Estimates, from a fitted model

For each compound: ML-estimated lattice constant [nm]; ML-estimated compression modulus [GPa]
P4/mmm AgHg2 is 0.4359 52
R-3m RbSmTe2 is 0.4552 28.3
P63/mmc AuMo is 0.2981 217
I-4 Cu2Zn0.3Co0.7SnS4 is 0.5540 72
P63mc Cu4OBr6 is 0.856 19.6
R-3 N3Se2SiTm3 is 0.652 101
Pm-3m B3Pd is 0.3617 196
ordered SrI1.5Cl0.5 (P-3m1) is 0.5240 21.4